Learned estimates of DFT results:

ML-r2SCAN run on Sc2Pt9In [#123] finished: largest principal plasma frequency = 4.37 eV
ML-r2SCAN run on Ge11Ag [#71] finished: largest principal plasma frequency = 3.61 eV
ML-r²SCAN+rVV10 run on Tb2Ru2Bi [#127] finished: largest principal plasma frequency = 3.71 eV
ML-r2SCAN run on Y3PtZnAuIn3 [#174] finished: largest principal plasma frequency = 5.25 eV
ML-r2SCAN run on Sc8Ti4Al3Se6S3 [#1] finished: largest principal plasma frequency = 2.06 eV
ML-r2SCAN run on Tm15S22 [C2/m] finished: largest principal plasma frequency = 2.26 eV
ML-r2SCAN run on Sr6Mg6Al9Zn8Pd [#160] finished: largest principal plasma frequency = 3.53 eV
ML-r²SCAN+rVV10 run on Sr4Bi2H [#139] finished: largest principal plasma frequency = 2.09 eV
ML-r²SCAN+rVV10 run on Ba6La4Y7Te4Au16 [#166] finished: largest principal plasma frequency = 2.48 eV
ML-r2SCAN run on Ba5Sr8Si3Pd6 [#25] finished: largest principal plasma frequency = 2.02 eV
ML-r2SCAN run on Mg2Rh3Sb [#128] finished: largest principal plasma frequency = 4.22 eV
ML-r2SCAN run on HfFe4Cu5 [Cm] finished: largest principal plasma frequency = 4.04 eV
ML-r2SCAN run on Al8Ag9Au3 [P21/m] finished: largest principal plasma frequency = 5.66 eV
ML-r2SCAN run on Li2Mg6Cu [#164] finished: largest principal plasma frequency = 6.67 eV
ML-r2SCAN run on LuFe4Ge2 [#136] finished: largest principal plasma frequency = 3.79 eV
ML-r2SCAN run on In4Pt15Au [#123] finished: largest principal plasma frequency = 4.54 eV
ML-r2SCAN run on SeAuBi [#14] finished: largest principal plasma frequency = 2.16 eV
ML-r2SCAN run on TaNbAs2 [#44] finished: largest principal plasma frequency = 1.24 eV
ML-r²SCAN+rVV10 run on In6Ag3Te3AuN2 [#63] finished: largest principal plasma frequency = 2.46 eV
ML-r2SCAN run on Y3CuAu2Al2In [#38] finished: largest principal plasma frequency = 4.88 eV
ML-r2SCAN run on Zn5Ag4In [#123] finished: largest principal plasma frequency = 8.47 eV
ML-r²SCAN+rVV10 run on Ba4SrY3S8 [#166] finished: largest principal plasma frequency = 3.84 eV
ML-r2SCAN run on Sc3As2Al [P4/mmm] finished: largest principal plasma frequency = 3.65 eV
ML-r2SCAN run on Ni2HfSi [#194] finished: largest principal plasma frequency = 4.32 eV